Q: What does ML-r2SCAN meta-GGA give for Fe0.64Co0.19B0.13P0.04 glass (remark: a learned potential made the glass; the modulus is about 15% above a fully relaxed glass's)?
A: The modulus of elasticity in tension is 162 GPa.

Task: estimate the ML-RPBE result for the (101) surface of NbBe12 (space group I4/mmm).
Answer: nitrogen adsorption energy calculated with the RPBE functional -1.75 eV

Task: estimate the ML-r2SCAN meta-GGA result for the Pt3Rh4(110) surface (space group Cm, monoclinic).
Answer: work function Φ 5.04 eV

Task: estimate the ML-r2SCAN meta-GGA result for TaPd2 in contact with ZnO(0001).
Answer: interfacial energy -0.29 J/m2

Q: What does ML-DFT (PBEsol) give for PdTb2BaO5 (space group Pnma, orthorhombic)?
A: The electronic part of the relative permittivity (ε_el) is 6.01.

Q: What does ML-r2SCAN meta-GGA give for Cu2CaAsP (space group I4/mmm, tetragonal) (remark: without LO-TO splitting)?
A: The top zone-centre optical mode is 332 cm^-1.

Task: estimate the ML-r²SCAN+rVV10 result for the Zr10As12IrPt9Rh(010) surface (space group Fddd, orthorhombic).
Answer: ionization potential 4.75 eV

Task: estimate the ML-r2SCAN meta-GGA result for ScB2 in contact with Si(100).
Answer: interfacial energy 1.48 J/m2